Machine-learning estimates for possibly hypothetical materials:

Calculations on the (010) surface of Mg14AgGa (Amm2) with ML-DFT-r2SCAN yield a vacuum work function of 3.72 eV.
With an ML model of a dielectric-dependent hybrid + spin-orbit coupling, we obtain for Sr0.5Pb0.5Ti0.25Ge0.75O3/PbGe0.75Ti0.25O3, (001) orientation, at the in-plane lattice constant of KNbO3 (remark: this method failed a lab check) a valence band offset of Sr0.5Pb0.5Ti0.25Ge0.75O3 with respect to PbTi0.25Ge0.75O3 of -0.17 eV.
Calculations on Mn3AlN4 (P-43m) with ML-DFT-r2SCAN yield a K_0 of 169 GPa.
With ML-r2SCAN+rVV10, we obtain for C12H14Cl4B2O2U (P-1) an effective mass of holes of 11.0 mₑ.